Estimated by a model fitted to DFT

{"formula": "2H-tungsten diselenide", "case": "Ga dopant on a W site neighboring a Si dopant on a W site", "xc": "surrogate hybrid DFT (HSE06)", "binding energy (positive if they attract) (Fermi level at the valence band's top) [eV]": 0.37}
{"formula": "aluminum arsenide (AlAs)", "case": "La_i diffusion, charge state +3", "xc": "ML-DFT (r2SCAN)", "migration barrier [eV]": 1.51}
{"formula": "hexagonal La2O3", "sg": "P-3m1", "case": "interstitial C next to interstitial F", "xc": "estimated hybrid DFT (HSE06)", "binding energy (positive if they attract) (C_i(+4) + F_i(-1) → C_i–F_i(+3)) [eV]": 1.03}
{"formula": "bixbyite In2O3", "sg": "Ia-3", "case": "Cd on In's site next to interstitial O", "xc": "ML-estimated hybrid DFT (HSE06)", "binding energy (positive if they attract) (Cd_In(-1) + O_i(+1) → Cd_In–O_i(0)) [eV]": 0.84}
{"formula": "4H-SiC", "sg": "P63mc", "case": "Pt on C's site next to Si on C's site", "xc": "surrogate hybrid DFT (HSE06)", "remark": "shallow levels aren't counted", "transition level below conduction band (+2/+1) [eV]": 2.21}
{"formula": "TiO2", "sg": "I41/amd", "case": "F migration by the vacancy mechanism, anatase, on O's site, paired with a vacancy of O, charge +1", "xc": "ML-predicted DFT (r2SCAN)", "migration barrier [eV]": 2.34}
{"formula": "β-silicon nitride", "case": "O dopant on a N site neighboring the Cr interstitial", "xc": "ML-predicted hybrid DFT (HSE06)", "binding energy (positive if they attract) (O_N(-3) + Cr_i(0) → O_N–Cr_i(-3)) [eV]": 1.93}
{"formula": "zinc oxide (ZnO)", "case": "Cr_i diffusion, charge state +2", "xc": "ML-predicted DFT (r2SCAN)", "migration barrier [eV]": 0.96}
{"formula": "rhodium (Rh)", "case": "Re–vacancy pair moving on the Rh sublattice", "xc": "surrogate DFT (r2SCAN)", "migration barrier [eV]": 2.06}
{"formula": "diamond (carbon)", "case": "substitutional Cd dopant neighboring a C interstitial", "xc": "ML-predicted hybrid DFT (HSE06)", "remark": "shallow levels aren't counted", "transition level below conduction band (+1/0) [eV]": 3.3}
{"formula": "tetragonal strontium titanate", "case": "Ca dopant on a Ti site neighboring a Mo dopant on a Sr site", "xc": "ML-predicted hybrid DFT (HSE06)", "binding energy (positive if they attract) (Fermi level at mid-gap) [eV]": 0.52}
{"formula": "cassiterite (tin dioxide)", "case": "W dopant on a Sn site neighboring the H interstitial", "xc": "estimated hybrid DFT (HSE06)", "binding energy (positive if they attract) (between neutral defects) [eV]": 0.19}